Tl2TiO5 (Cmcm) by ML-r2SCAN meta-GGA => vibrational free energy (50 K) 56.8 meV/atom